Machine-learning estimates, not calculations

monoclinic HfO2, Se on O's site next to W on Hf's site by ML-HSE06 (remark: shallow levels aren't counted) -> (+2/+1) level measured from the valence band maximum 2.82 eV